Machine-learning estimates, not calculations

1. Pd$_{2}$Si (10$\bar{1}$0) [P$\bar{6}$2m] with a NbTe$_{4}$ (111) [P4/mcc] overlayer: surrogate r2SCAN+rVV10 interfacial work of separation 1.59 J m⁻²
2. SiO$_{2}$ (100) [P4$_{1}$2$_{1}$2] with a NiS (11$\bar{2}$0) [R3m] overlayer: surrogate r2SCAN+rVV10 (remark: this method failed a lab check: work of separation) interfacial work of separation 1.28 J m⁻²
3. Fm-3m ScB12(100) on P63/m Nb3Te4(10-10): surrogate r2SCAN+rVV10 interfacial work of separation 1.43 J m⁻²
4. CaMg$_{2}$Sb$_{2}$ (10$\bar{1}$1) [P$\bar{3}$m1] with a RuAl (100) [Pm$\bar{3}$m] overlayer: surrogate r2SCAN+rVV10 (remark: this method failed a lab check: work of separation) interfacial work of separation 2.55 J m⁻²
5. Ca (110) [Fm$\bar{3}$m] with a Cu$_{3}$Al (001) [Pmmn] overlayer: surrogate r2SCAN+rVV10 interfacial work of separation 1.94 J m⁻²
6. CaPdF$_{6}$ (01$\bar{1}$2) [R$\bar{3}$] with a LiB$_{3}$O$_{5}$ (210) [Pna2$_{1}$] overlayer: surrogate r2SCAN+rVV10 interfacial work of separation 0.6 J m⁻²
7. Mg$_{2}$Ge (110) [Fm$\bar{3}$m] with an YBO$_{3}$ (100) [Cmcm] overlayer: surrogate r2SCAN+rVV10 interfacial work of separation 1.3 J m⁻²
8. P-4m2 InGaAs2(112) [zincblende (110)] on P63/mmc InGaO3(0001): surrogate r2SCAN+rVV10 interfacial work of separation 1.4 J m⁻²
9. HfW$_{2}$ (100) [Fd$\bar{3}$m] with a Rh (100) [Fm$\bar{3}$m] overlayer: surrogate r2SCAN+rVV10 interfacial work of separation 6.13 J m⁻²
10. P63/mmc Ru2B3(10-12) on R-3m PdCoO2(01-15): surrogate r2SCAN+rVV10 interfacial work of separation 4.36 J m⁻²
11. Ni$_{3}$Ge (110) [Pm$\bar{3}$m] with a Ni$_{2}$B (110) [I4/mcm] overlayer: surrogate r2SCAN+rVV10 interfacial work of separation 5.31 J m⁻²
12. HfSi (210) [Pnma] with a ZrB$_{12}$ (100) [Fm$\bar{3}$m] overlayer: surrogate r2SCAN+rVV10 interfacial work of separation 3.4 J m⁻²
13. Ti$_{3}$B$_{4}$ (001) [Immm] with a Co$_{2}$Si (100) [Pnma] overlayer: surrogate r2SCAN+rVV10 interfacial work of separation 5.6 J m⁻²
14. I4/mmm Mn3Ga(001) on Pm-3m TbZn(100): surrogate r2SCAN+rVV10 interfacial work of separation 2.99 J m⁻²
15. Ca$_{3}$WO$_{6}$ (10$\bar{1}$) [P2$_{1}$/c] with a Ti (0001) [P6$_{3}$/mmc] overlayer: surrogate r2SCAN+rVV10 (remark: this method failed a lab check: work of separation) interfacial work of separation 3.06 J m⁻²
16. In(101) on Pb-ended PbTiO3(100) (tetragonal perovskite structure): surrogate r2SCAN+rVV10 (remark: this method failed a lab check: a work of adhesion's change between two substrates) interfacial work of separation 0.49 J m⁻²
17. ZrW$_{2}$ (100) [Fd$\bar{3}$m] with an YSi (001) [Cmcm] overlayer: surrogate r2SCAN+rVV10 interfacial work of separation 3.44 J m⁻²
18. Ge$_{4}$As$_{2}$Te$_{7}$ (0001) [R$\bar{3}$m] with a LiCl (100) [Fm$\bar{3}$m] overlayer: surrogate r2SCAN+rVV10 interfacial work of separation 0.26 J m⁻²
19. MgCl$_{2}$ (0001) [P$\bar{3}$m1] with a NdZn (100) [Pm$\bar{3}$m] overlayer: surrogate r2SCAN+rVV10 (remark: this method failed a lab check: work of separation) interfacial work of separation 0.3 J m⁻²
20. Cmcm HfGe2(021) on P-3m1 Sb2Te(0001): surrogate r2SCAN+rVV10 interfacial work of separation 0.68 J m⁻²
21. NdAlO$_{3}$ (10$\bar{1}$4) [R$\bar{3}$c] with a Nb$_{2}$AlC (0001) [P6$_{3}$/mmc] overlayer: surrogate r2SCAN+rVV10 (remark: this method failed a lab check: work of separation) interfacial work of separation 2.45 J m⁻²
22. Cu (111) coating on polar orthorhombic hafnia-type ZrO$_{2}$ (110): surrogate r2SCAN+rVV10 (remark: this method failed a lab check: a work of adhesion's change between two substrates) interfacial work of separation 1.29 J m⁻²
23. Ta (111) [Im$\bar{3}$m] with an Al (110) [Fm$\bar{3}$m] overlayer: surrogate r2SCAN+rVV10 interfacial work of separation 4.54 J m⁻²
24. NbTe$_{2}$ (10$\bar{1}$) [C2/m] with a LiPb (11$\bar{2}$0) [R$\bar{3}$m] overlayer: surrogate r2SCAN+rVV10 interfacial work of separation 0.48 J m⁻²
25. FePt (101) [P4/mmm] with a Cu$_{3}$Au (111) [Pm$\bar{3}$m] overlayer: surrogate r2SCAN+rVV10 interfacial work of separation 3.49 J m⁻²
26. NiWO$_{4}$ (120) [P2/c] with a V$_{2}$AlC (0001) [P6$_{3}$/mmc] overlayer: surrogate r2SCAN+rVV10 (remark: this method failed a lab check: work of separation) interfacial work of separation 2.81 J m⁻²
27. MoP (0001) [P$\bar{6}$m2] with a Gd$_{2}$BiO$_{2}$ (001) [I4/mmm] overlayer: surrogate r2SCAN+rVV10 interfacial work of separation 3.34 J m⁻²
28. Fm-3m Al(100) on P6322 SrTa4O11(10-12): surrogate r2SCAN+rVV10 (remark: this method failed a lab check: work of separation) interfacial work of separation 1.36 J m⁻²
29. ZrTe$_{2}$ (0001) [P$\bar{3}$m1] with a Ti (10$\bar{1}$1) [P6$_{3}$/mmc] overlayer: surrogate r2SCAN+rVV10 interfacial work of separation 1.95 J m⁻²
30. LaCuOS (102) [P4/nmm] with a CuAl$_{2}$ (101) [I4/mcm] overlayer: surrogate r2SCAN+rVV10 (remark: this method failed a lab check: work of separation) interfacial work of separation 1.24 J m⁻²
31. P21/c MoO2(100) on Fm-3m Rh2P(110): surrogate r2SCAN+rVV10 interfacial work of separation 1.48 J m⁻²
32. SrAg$_{5}$ (11$\bar{2}$1) [P6/mmm] with a TiAl$_{3}$ (101) [I4/mmm] overlayer: surrogate r2SCAN+rVV10 interfacial work of separation 2.24 J m⁻²